# Output of a DFT surrogate for materials that may not exist (not calculations)

ML-r2SCAN+U gives orthorhombic Y$_2$Co$_2$O$_7$ (100) (space group No. 34) (from the bulk band edges) an IP of 6.1 eV.

ML-HSE06 gives the (101) surface of MgTaVZnO8 (space group Fmm2) (from the bulk band edges) an IP of 8.0 eV.

ML-r2SCAN predicts that Rh2O3(II)-type Ga$_2$O$_3$ (110) (from the bulk band edges) has an IP of 7.9 eV.

ML-HSE06 gives a (101)-oriented surface of orthorhombic VO(AsO$_4$) (space group No. 62) (from the bulk band edges) an IP of 9.3 eV.